Neural-network predictions for known or invented materials (not calculations):

Within ML-r2SCAN, an amorphous SiO2–HfO2 dielectric stack incorporating a layer of Pm–Zr–O with cation fractions of 75% Pm and 25% Zr (remark: a learned potential made the glass; this method failed a lab check; the HfO2 is largely crystalline) is found to have a ΔV_T of -0.44 V.
Within ML-r2SCAN, an amorphous SiO2–HfO2 dielectric stack incorporating a layer of Ta–Sn–O with cation fractions of 50% Ta and 50% Sn (remark: a learned potential made the glass; this method failed a lab check; the HfO2 is largely crystalline) is found to have a ΔV_T of -0.16 V.
an amorphous SiO2–HfO2 dielectric stack incorporating a layer of V–U–O with cation fractions of 75% V and 25% U was studied in ML-r2SCAN (remark: a learned potential made the glass; this method failed a lab check; the HfO2 is largely crystalline), where its ΔV_T equals -0.24 V.
amorphous SiO2/HfO2 with an oxide layer of Gd was studied in ML-r2SCAN (remark: a learned potential made the glass; this method failed a lab check; the HfO2 is largely crystalline), where its ΔV_T equals -0.45 V.